1. Br2 Mn2 S1(0001) surface (R$\bar{3}$m): ML-r2SCAN+rVV10 E$_{vac}$ − E$_{VBM}$ 6.18 eV
2. As2 Ga3 Li1 Se2(114) surface (P$\bar{4}$m2): ML-r2SCAN+rVV10 E$_{vac}$ − E$_{VBM}$ 5.48 eV
3. Ag2 Fe1 Ga1 S4(031) surface (I222): ML-r2SCAN+rVV10 E$_{vac}$ − E$_{VBM}$ 5.93 eV
4. Ba1 Bi1 Ca1 Nd1 O6(014) surface (P$\bar{1}$): ML-r2SCAN+rVV10 (remark: 4f levels left out) E$_{vac}$ − E$_{VBM}$ 5.23 eV
5. Ba1 Bi1 Nb1 O6 Sr1(010) surface (Pc): ML-r2SCAN meta-GGA E$_{vac}$ − E$_{VBM}$ 5.51 eV
6. ReS2O4 (Fd-3m), (100) surface: ML-r2SCAN+U E$_{vac}$ − E$_{VBM}$ 5.79 eV
7. Ga1 O6 Sc3(21$\bar{3}$4) surface (R$\bar{3}$): ML-r2SCAN meta-GGA E$_{vac}$ − E$_{VBM}$ 5.71 eV
8. Al2 As4 Sr3(101) surface (Pnnm): ML-r2SCAN+rVV10 E$_{vac}$ − E$_{VBM}$ 3.42 eV
9. AgTaF$_{6}$ (silver hexafluorotantalate) (P4$_{2}$/mcm), (102) facet: ML-r2SCAN+rVV10 E$_{vac}$ − E$_{VBM}$ 7.86 eV
10. Ag1 K2 P1(100) surface (Cmcm): ML-r2SCAN meta-GGA E$_{vac}$ − E$_{VBM}$ 1.79 eV
11. As2 H4 O8 Zn1(100) surface (Fdd2): ML-r2SCAN meta-GGA E$_{vac}$ − E$_{VBM}$ 8.04 eV
12. Sr2Sn3S8 (C2/m), (31-1) surface: ML-r2SCAN meta-GGA E$_{vac}$ − E$_{VBM}$ 6.04 eV
13. CaSrAlSbO6 (F-43m), (110) surface: ML-r2SCAN meta-GGA E$_{vac}$ − E$_{VBM}$ 6.50 eV
14. KScIn2F6 (Fm-3m), (100) surface: ML-r2SCAN meta-GGA E$_{vac}$ − E$_{VBM}$ 5.71 eV
15. C14H30O22S2Zn (P-1), (1-10) surface: ML-r2SCAN+rVV10 E$_{vac}$ − E$_{VBM}$ 5.91 eV
16. Hf1 N6 Ta2 Th1(010) surface (Pmc2$_{1}$): ML-r2SCAN meta-GGA E$_{vac}$ − E$_{VBM}$ 5.32 eV
17. Sc1 Se2 Te2 Y1(01$\bar{1}$) surface (P$\bar{1}$): ML-r2SCAN meta-GGA E$_{vac}$ − E$_{VBM}$ 5.44 eV
18. Er2 O9 S3(001) surface (P$\bar{1}$): ML-r2SCAN meta-GGA (remark: 4f levels left out) E$_{vac}$ − E$_{VBM}$ 6.90 eV
19. Ag3 S6 Sc2 Y1(110) surface (C2/m): ML-r2SCAN meta-GGA E$_{vac}$ − E$_{VBM}$ 5.93 eV
20. Be1 O4 Pb1 Si1(103) surface (I$\bar{4}$): ML-r2SCAN meta-GGA E$_{vac}$ − E$_{VBM}$ 6.45 eV
21. Ag1 Cd2 In1 S4(103) surface (I$\bar{4}$2m): ML-r2SCAN meta-GGA E$_{vac}$ − E$_{VBM}$ 5.91 eV
22. Li$_{2}$ZrO$_{3}$ (lithium metazirconate) (C2/c), (131) facet: ML-r2SCAN meta-GGA E$_{vac}$ − E$_{VBM}$ 5.71 eV
23. Lu2 Mn1 O4(100) surface (Fd$\bar{3}$m): ML-r2SCAN+U E$_{vac}$ − E$_{VBM}$ 4.27 eV
24. Ag1 Hf1 O5 P1(110) surface (C2/c): ML-r2SCAN meta-GGA E$_{vac}$ − E$_{VBM}$ 6.41 eV